Machine-learning estimates for known or invented materials (not calculations).

ML-DFT-r2SCAN run on YGa2 on Ge(111) finished: interfacial energy γ = 0.27 J m-2
ML-r2SCAN+rVV10 run on amorphous In19Te31As50 (remark: a learned potential made the glass) finished: density (d) = 5.50 g/cm³
an ML model of a dielectric-dependent hybrid + spin-orbit coupling run on BiGaO3–SrTiO3 heterointerface, pseudomorphic on SrTiO3(001) (remark: this method failed a lab check) finished: valence-band edge of the first layer above that of the second layer = 0.65 eV
ML-DFT-r2SCAN run on Fe6 Ge3 Ru2 V1 [P-1], one ruthenium and one iron atom with their lattice sites swapped, charge: 0 finished: total energy change on exchanging the positions of two nearby atoms = -0.09 eV
ML-DFT-r2SCAN run on Ir3 Sb2 Sc1 [P4/mmm] finished: plasma energy ħω_p = 4.64 eV
ML-r2SCAN+D3 run on amorphous Si8Sb22Ge70 (remark: a learned potential made the glass) finished: predicted Eg (without band tails) = 1.22 eV
ML-r2SCAN+rVV10 with HSE06 band edges run on Ge(110) (Fd-3m) with a Rb2PtS2(011) (Immm) overlayer, fit 2 finished: valence-band edge of the film above that of the substrate = -0.86 eV
ML-RPBE run on NiBi [P63/mmc], (11-22) surface finished: DFT (RPBE) adsorption energy for H* = -0.08 eV
ML-r2SCAN, quasi-harmonic to first order run on Hf2 Pt9 Sc1 [C2/m] finished: direction-averaged linear expansion coefficient αL(300 K) computed with the r2SCAN functional = 8.5 ppm/°C
ML-DFT-r2SCAN run on Ce5 Ir1 Sb2 Sc10 Te15 [P63/m] finished: ρ(300 K) = 119 micro-ohm cm
ML-DFT-r2SCAN run on Cu [Fm-3m], dilute Rh solute finished: solution enthalpy referenced to the pure solute element = 0.00 eV
ML-DFT-r2SCAN run on Au4 N3 [R-3] finished: plasma energy ħω_p = 3.39 eV
ML-DFT-r2SCAN run on Ga1 In1 S6 Si2 [P31m] finished: bulk modulus = 24.3 GPa
ML-DFT-HSE06 run on antifluorite Na2O, nitrogen-on-oxygen substitution (N_O) (remark: further charges may be stable) finished: E(0/-1) - E_VBM = 3.00 eV
ML-r2SCAN+rVV10 with HSE06 band edges run on Si(111) (Fd-3m) with a CdCN2(01-12) (R-3m) overlayer finished: valence-band edge of the film above that of the substrate = -1.47 eV
ML-r2SCAN+rVV10 run on O16 Sc4 Th3 Y1 [C2221], for T = 300 K finished: lattice thermal conductivity without isotope scattering = 4.8 W m-1 K-1